# Estimates from a network trained on simulations for possibly hypothetical materials

Calculations on the (001) surface of BaPd4Au8 (I4/mmm) with ML-RPBE yield an E_ad of H using RPBE of -0.13 eV.